The numbers that follow are not calculations or measurements: all are machine-learned estimates of what the specified method would give. Some random noise has been added.

The table lists the estimated HSE06 total cluster binding energy for a dopant-vacancy complex of composition TeIn3V in diamond-cubic Ge (Fd-3m) (remark: all defects neutral) as 5.40 eV.
The E_b for neutral pair from neutral constituents (positive = bound) obtained with estimated HSE06 for a vacancy of Si next to Sc on Si's site in diamond cubic Si (Fd-3m) is about 3.3 eV.
For the defect in Si made by adding the C interstitial to a vacancy whose nearest neighbours include four Zn, the trap binding energy (last interstitial only, all species neutral, positive if trapped) at the estimated HSE06 level of theory is about 3.34 eV.
Estimated HSE06 puts the binding energy (positive if they attract) (between neutral defects) for a Na-for-Si substitution paired with a H-for-Ge substitution in zinc-blende Si0.5Ge0.5 (F-43m, atomically ordered alloy) at 2.2 eV.
In this work, the E_bind for neutral pair from neutral constituents (positive = bound) for Zn_{i}-Ru_{Ge} in zincblende SiGe (ordered mixed crystal) at the estimated HSE06 level is 2.1 eV.
Property: binding energy Eb for neutral pair from neutral constituents (energy cost of separating the pair); system: Hf on Ge's site next to interstitial Pd in zinc-blende SiGe (F-43m, an ordered alloy); estimated HSE06 value: about 1.9 eV.
With estimated HSE06, the binding energy (positive if they attract) (between neutral defects) for C on Ge's site next to interstitial Pt in diamond-cubic Ge (Fd-3m) is about 0.1 eV.
The estimated HSE06 number for the association energy (neutral defects, energy released on pairing) of the Ni_i-P_Ge associate in Ge is about 0.7 eV.
We consider Cr on Ge's site next to Se on Ge's site in zinc-blende SiGe (F-43m, an ordered alloy), for which the estimated HSE06 pairing energy (> 0 is attractive) for neutral defects is about 1.34 eV.
For reference, the estimated HSE06 total neutral-cluster binding energy for a cluster of two C and one As substituted next to a vacancy in diamond-cubic Ge (Fd-3m) is about 1.6 eV.
Entry for the manganese-cobalt pair (Mnᵢ–Co(Ge)) in zinc-blende SiGe (an ordered alloy): estimated HSE06 pairing energy (isolated defects minus complex) for neutral defects = 2.0 eV.
For In on a lattice site next to Sn on a lattice site in diamond cubic silicon, the estimated HSE06 binding energy Eb (neutral defects, energy cost of separating the pair) is 0.3 eV.
At the estimated HSE06 level, the total binding energy for the SBe3V cluster in diamond-cubic Ge (Fd-3m) (remark: all defects neutral) is 4.32 eV.
